Estimated by a model fitted to DFT

ML-r2SCAN+rVV10 gives the P4/mmm CuAu (101)/Fm-3m CaS (100) interface (remark: this method failed a lab check: work of separation) a work of interfacial separation of 0.89 J m-2.
ML-r2SCAN+rVV10 predicts that the P6/mmm La10Si8O3 (10-10)/P4/mmm TiAlN2 (110) [rock salt (100)] interface has a work of interfacial separation of 1.17 J m-2.
ML-r2SCAN+rVV10 predicts that the Fm-3m LaH2 (111)/P-3m1 MgBe2N2 (0001) interface (remark: this method failed a lab check: work of separation) has a work of interfacial separation of 0.63 J m-2.
ML-r2SCAN+rVV10 gives the P63/mcm Nb5N6 (10-12)/Fm-3m Ag (111) interface a work of interfacial separation of 1.49 J m-2.
ML-r2SCAN+rVV10 gives the I-42d CuGaS2 (110)/Immm CsS (101) interface a work of interfacial separation of 0.34 J m-2.
ML-r2SCAN+rVV10 predicts that P63/mcm Nb5N6(10-12) on I41md TaAs(001) has a work of interfacial separation of 3.92 J m-2.
ML-r2SCAN+rVV10 gives the I4/mmm ZrAl3 (101)/I4/mmm Tb2O2Te (103) interface (remark: this method failed a lab check: work of separation) a work of interfacial separation of 1.78 J m-2.
ML-r2SCAN+rVV10 gives the P4/mmm MnAl (001)/Fm-3m Pt (111) interface a work of interfacial separation of 5.14 J m-2.
ML-r2SCAN+rVV10 predicts that the P4/nmm SnO (001)/Pnma CaZrO3 (100) interface has a work of interfacial separation of 0.46 J m-2.
ML-r2SCAN+rVV10 gives the P63/mmc MnBi (10-10)/Im-3m Ta (110) interface a work of interfacial separation of 2.43 J m-2.
ML-r2SCAN+rVV10 gives the Fm-3m TiC (100)/Pnma TiB (001) interface a work of interfacial separation of 4.92 J m-2.
ML-r2SCAN+rVV10 gives the Cmc21 BaZnF4 (010)/Pnma LaInO3 (001) interface a work of interfacial separation of 1.07 J m-2.